Ag8SnSb4 [Fd-3m] by ML-r²SCAN+rVV10 => F_vib(50 K) 14 meV/atom
InLa3S7Zn [#173] by ML-r2SCAN => F_vib(50 K) 32 meV/atom
Ag2Cr3O8Sn [#166] by ML-r2SCAN => F_vib(50 K) 66 meV/atom
LiLuTe2 [#156] by ML-r²SCAN+rVV10 => F_vib(50 K) 25 meV/atom
F15FeSn3 [#13] by ML-r²SCAN+U => F_vib(50 K) 55 meV/atom
Au3In3O8 [#14] by ML-r2SCAN => F_vib(50 K) 59 meV/atom
As4Ba4Hf [#137] by ML-r²SCAN+rVV10 => F_vib(50 K) 18 meV/atom
Ca3Al4O9 [Cmm2] by ML-r2SCAN => F_vib(50 K) 79 meV/atom